Estimated by a model fitted to DFT

hexagonal Mg (101̄0)/AlB2-type YSi₂ (101̄0) stack; ML-predicted r2SCAN+rVV10; separation work 1.51 J/m²
Ru (0001)/YSi (111); ML-predicted r2SCAN+rVV10 (remark: this method has passed no lab check, and failed one on pairs that react); ideal work of separation (W_sep) 3.56 J/m²
orthorhombic Co₂Si (001)/tetragonal Ca₄Sb₂O (001) stack; ML-predicted r2SCAN+rVV10 (remark: this method failed a lab check: work of separation); separation work 1.58 J/m²
Ruddlesden-Popper Ba₂ZrS₄ (001)/monoclinic InTaO₄ (010) stack; ML-predicted r2SCAN+rVV10; separation work 1.4 J/m²
hexagonal Ta₂AlC (0001)/cubic Ir (111) stack; ML-predicted r2SCAN+rVV10; separation work 6.62 J/m²
orthorhombic HfSi₂ (010)/cubic C (110) stack; ML-predicted r2SCAN+rVV10 (remark: this method failed a lab check: work of separation); separation work 4.48 J/m²
tetragonal ZrH₂ (112)/orthorhombic SrZrO₃ (001) stack; ML-predicted r2SCAN+rVV10 (remark: this method failed a lab check: work of separation); separation work 1.99 J/m²
hexagonal ScTe (101̄0)/orthorhombic RuAs₂ (010) stack; ML-predicted r2SCAN+rVV10 (remark: this method failed a lab check: work of separation); separation work 0.9 J/m²
cubic TlBr (110)/orthorhombic LaGaO₃ (100) stack; ML-predicted r2SCAN+rVV10; separation work 0.67 J/m²
Ta (110)/BaO (001); ML-predicted r2SCAN+rVV10 (remark: this method failed a lab check: a work of adhesion's change between two substrates); ideal work of separation (W_sep) 1.5 J/m²
cubic YIr₂ (111)/tetragonal GeO₂ (101) stack; ML-predicted r2SCAN+rVV10 (remark: this method failed a lab check: work of separation); separation work 2.97 J/m²
fluorite-type PrH₂ (111)/cubic LiI (110) stack; ML-predicted r2SCAN+rVV10 (remark: this method failed a lab check: work of separation); separation work 0.4 J/m²
cubic Ba₃SnO (100)/hexagonal Be (0001) stack; ML-predicted r2SCAN+rVV10; separation work 1.82 J/m²
Ba (110)/Ta₂B (101); ML-predicted r2SCAN+rVV10 (remark: this method has passed no lab check, and failed one on pairs that react); ideal work of separation (W_sep) 1.93 J/m²
orthorhombic Ta₅B₆ (010)/fcc Cu (110) stack; ML-predicted r2SCAN+rVV10; separation work 4.38 J/m²
Fm-3m KBr(100) on R3m RbIO3(11-20); ML-predicted r2SCAN+rVV10; separation work 0.29 J/m²